Q: What does an ML model of the study of a defect (r²SCAN, against HSE06's band edges) give for Ge on P's site in ZnP2 in P41212 (remark: further charges may be stable)?
A: The defect's formation energy in mid-gap, under the growth that favours it is 0.9 eV.

Task: estimate the ML-r²SCAN with HSE06 band edges result for a Cl dopant on an O site (Cl_O) in tetragonal BPO4 in I-4, tetragonal (growth conditions giving the lowest defect formation energy) (remark: further charges may be stable).
Answer: formation energy with Fermi level in mid gap 2.8 eV

Q: What does an ML model of the study of a defect (r²SCAN, against HSE06's band edges) give for a Zn interstitial defect (Zn_i) in monoclinic Cu2CdSiTe2Se2 in C2, monoclinic (remark: further charges may be stable)?
A: The defect's formation energy in mid-gap, under the growth that favours it is 2.6 eV.

Q: What does an ML model of the study of a defect (r²SCAN, against HSE06's band edges) give for a Fe dopant on a Nb site (Fe_Nb) in scheelite NdNbO4 (remark: further charges may be stable)?
A: The defect's formation energy in mid-gap, under the growth that favours it is 0.2 eV.

Task: estimate the ML-r²SCAN with HSE06 band edges result for Na vacancy in Na3LiCe2S6 in C2/m (in the growth that favours it most) (remark: further charges may be stable).
Answer: formation energy with Fermi level in mid gap 0.9 eV

Task: estimate the ML-r²SCAN+rVV10 with HSE06 band edges result for a C dopant on a Sb site (C_Sb) in triclinic SbPS4 in P-1, triclinic (growth conditions giving the lowest defect formation energy) (remark: further charges may be stable).
Answer: formation energy with Fermi level in mid gap 1.5 eV

Task: estimate the ML-r²SCAN with HSE06 band edges result for a W dopant on a vanadium site (W_V) in triclinic Ag2VO2(AsO4) in P-1, triclinic (growth conditions giving the lowest defect formation energy) (remark: further charges may be stable).
Answer: formation energy with Fermi level in mid gap 0.7 eV

Q: What does an ML model of the study of a defect (r²SCAN+rVV10, against HSE06's band edges, with one trapped carrier's self-interaction removed) give for a Si dopant on a Pt site (Si_Pt) in monoclinic PtS2 in C2/m, monoclinic (remark: further charges may be stable)?
A: The defect's formation energy in mid-gap, under the growth that favours it is 0.9 eV.

Q: What does ML-r²SCAN with HSE06 band edges give for a F dopant on an O site (F_O) in rhombohedral CuNiO3 in R-3, rhombohedral (growth conditions giving the lowest defect formation energy) (remark: further charges may be stable)?
A: The formation energy with Fermi level in mid gap is 0.3 eV.

Task: estimate the ML model of the study of a defect (r²SCAN, against HSE06's band edges) result for a Nb dopant on a Sn site (Nb_Sn) in orthorhombic ZnSnN2 in Pna21, orthorhombic (remark: further charges may be stable).
Answer: defect's formation energy in mid-gap, under the growth that favours it -0.1 eV

Task: estimate the ML-r²SCAN with HSE06 band edges result for a missing Be atom (V_Be) in triclinic BeAl15Hf7AsO40 in P1, triclinic (growth conditions giving the lowest defect formation energy) (remark: further charges may be stable).
Answer: formation energy with Fermi level in mid gap 1.4 eV

Task: estimate the ML-r²SCAN+rVV10 with HSE06 band edges result for a Si dopant on an Al site (Si_Al) in cubic LiMgAlP2 in F-43m, cubic (growth conditions giving the lowest defect formation energy) (remark: further charges may be stable).
Answer: formation energy with Fermi level in mid gap 0.3 eV